Surrogate-model predictions

ML-estimated HSE06 gives a vacant N site beside Ca on the B site in h-BN [P63/mmc] a Fermi-level-dependent binding energy at the valence band's top of 2.93 eV. ML-predicted HSE06 gives a complex of Li at an Al site and a Lu_Al substitution in wurtzite AlN a binding energy associated with Li_Al(-1) + Lu_Al(0) → Li_Al–Lu_Al(-1) of 0.25 eV. ML-predicted HSE06 predicts that carbon at an oxygen site paired with a Ni_Ti substitution in anatase (TiO2) has a stabilization energy of the pair in C_O(+2) + Ni_Ti(-2) → C_O–Ni_Ti(0) of 1.39 eV. surrogate HSE06 gives the nearest-neighbour pair of N occupying one O site and Sb occupying one Ga site in β-Ga2O3 [C2/m] a reaction energy gain for N_O(-1) + Sb_Ga(0) → N_O–Sb_Ga(-1) of 0.34 eV. ML-predicted HSE06 predicts that Be on Hf's site next to Sn on Hf's site in baddeleyite-type HfO2 has a pair binding energy at total charge +2 of 0.38 eV. ML-predicted r2SCAN gives Sb atom at an interstitial site with charge -1 in C (diamond-cubic) a diffusion barrier of 5.52 eV. estimated HSE06 predicts that the Ag_Si-B_Si complex in silicon (remark: shallow levels aren't counted) has a transition level above valence band (+1/0) of 0.08 eV. ML-estimated HSE06 predicts that one Lu atom in place of a host Ga atom directly beside a single In atom replacing Ga in zinc-blende GaP [F-43m] has an equilibrium binding energy at the valence band's top of -0.01 eV. ML-r2SCAN gives the La_Zn–V_Zn complex [-1] in wurtzite ZnO a migration barrier of 1.6 eV. ML-estimated HSE06 predicts that the Na interstitial paired with the C interstitial at nearest-neighbour distance in wurtzite GaN has a neutral-state association energy of 1.34 eV. estimated HSE06 gives a Cl atom occupying an O site next to a Cu atom occupying a Ge site in quartz-type GeO2 a fixed-charge binding energy for Cl_O(+1) + Cu_Ge(-3) → Cl_O–Cu_Ge(-2) of 3.46 eV. ML-estimated HSE06 predicts that the P_Ge-Re_Ge pair in germanium has a Fermi-level-dependent binding energy at the valence band's top of -0.41 eV. ML-predicted r2SCAN gives interstitial As, q = +3 in SiC [F-43m] (3C) a migration barrier of 3.49 eV. ML-predicted HSE06 gives a complex of Mo at an In site and the P vacancy in zinc-blende InP [F-43m] a neutral-state association energy of 1.38 eV. ML-r2SCAN predicts that As migration by the vacancy mechanism in TiSi2 [Fddd] (C54, on Ti's site, paired with a vacancy of Ti) has a migration energy of 3.73 eV. surrogate HSE06 predicts that Mg on Si's site next to Sc on Si's site in α-quartz SiO2 has a defect-pair binding energy for Mg_Si(0) + Sc_Si(0) → Mg_Si–Sc_Si(0) of 2.72 eV.